Estimated by a model fitted to DFT

We ran ML-r2SCAN+rVV10 on YPd3(100)/SrSnO3(010) (remark: this method failed a lab check: work of separation) and found that its work of separation (WoS) is 3.6 J m⁻². When CrB4(101)/Co2MnGa(110) is calculated with ML-r2SCAN+rVV10, the work of separation (WoS) is 4 J m⁻². We ran ML-r2SCAN+rVV10 on the Tl(0001)/TiO2-terminated SrTiO3(001) interface (remark: this method failed a lab check: a work of adhesion's change between two substrates) and found that its interfacial cleavage energy is 0.7 J m⁻². We ran ML-r2SCAN+rVV10 on Na3Sb(0001)/BeO2H2(011) and found that its work of separation (WoS) is 0.6 J m⁻². When R-3m Ba2PCl(0001) on Pnma BaCu2S2(101) is calculated with ML-r2SCAN+rVV10, the work of separation (WoS) is 0.4 J m⁻². We ran ML-r2SCAN+rVV10 on Cr2O3(0001)/Rb2O(111) and found that its work of separation (WoS) is 2.2 J m⁻². We ran ML-r2SCAN+rVV10 on I-4 Ni3P(100) on P21/c NdSe2(100) (remark: this method failed a lab check: work of separation) and found that its work of separation (WoS) is 1.9 J m⁻². When P213 PtAl(111) on P63/mmc Hf3Al3C5(0001) is calculated with ML-r2SCAN+rVV10, the work of separation (WoS) is 3.6 J m⁻².